Output of a DFT surrogate for real and hypothetical materials

Cd₂SeTe(001)/AuCu₃ interface; ML-r2SCAN; interface energy: 0.84 J/m²
CdZnTe₂(110)/ReB₂ interface; ML-r2SCAN; interface energy: 2.68 J/m²